Learned estimates of DFT results for real and hypothetical materials (not calculations).

ML-r²SCAN+rVV10 run on Re(0001) on α-MoB-structured MoB(110) (remark: this method failed a lab check) finished: W_sep = 4.74 J/m²
ML-r²SCAN+rVV10 run on Nb(110) on fluorite-structured CdF2(110) (remark: this method failed a lab check) finished: W_sep = 2.20 J/m²
ML-r²SCAN+rVV10 run on TiAl(101) on β-NaFeO2-structured MgSiN2(010) (remark: this method failed a lab check) finished: W_sep = 2.34 J/m²
ML-r²SCAN+rVV10 run on Pt(001) on B-terminated aluminium diboride-structured TiB2(0001) (remark: this method failed a lab check) finished: W_sep = 4.88 J/m²
ML-r²SCAN+rVV10 run on Cd(0001) on tugarinovite-structured MoO2(010) (remark: this method failed a lab check) finished: W_sep = 0.62 J/m²
ML-r²SCAN+rVV10 run on Pb(111) on Sr-terminated cubic perovskite-structured SrMoO3(001) (remark: this method failed a lab check) finished: W_sep = 0.77 J/m²
ML-r²SCAN+rVV10 run on Sr(111) on Ti-ended Ti2AlC(0001) (211 MAX structure) (remark: this method failed a lab check) finished: W_sep = 1.94 J/m²
ML-r²SCAN+rVV10 run on Au(111) on Al-terminated 211 MAX-structured V2AlC(0001) (remark: this method failed a lab check) finished: W_sep = 3.06 J/m²
ML-r²SCAN+rVV10 run on Ce(111) on ζ-Fe2N-structured Mo2C(110) (remark: this method failed a lab check) finished: W_sep = 3.82 J/m²
ML-r²SCAN+rVV10 run on K(110) on B-terminated aluminium diboride-structured HfB2(0001) (remark: this method failed a lab check) finished: W_sep = 1.99 J/m²
ML-r²SCAN+rVV10 run on La(111) on α-MoB-structured MoB(110) (remark: this method failed a lab check) finished: W_sep = 3.12 J/m²
ML-r²SCAN+rVV10 run on CuAu(101) on N-terminated TaN(11−21) (ε-TaN type) (remark: this method failed a lab check) finished: W_sep = 2.16 J/m²
ML-r²SCAN+rVV10 run on Sn(100) on lithium niobate-structured LiNbO3(11−20) (remark: this method failed a lab check) finished: W_sep = 0.43 J/m²
ML-r²SCAN+rVV10 run on Mg(0001) on MoO2(100) (tugarinovite structure) (remark: this method failed a lab check) finished: W_sep = 1.86 J/m²
ML-r²SCAN+rVV10 run on Pt(001) on LaAlO3(11−20) (rhombohedral perovskite structure) (remark: this method failed a lab check) finished: W_sep = 1.51 J/m²
ML-r²SCAN+rVV10 run on Na(110) on C40-structured TaSi2(0001) (remark: this method failed a lab check) finished: W_sep = 1.17 J/m²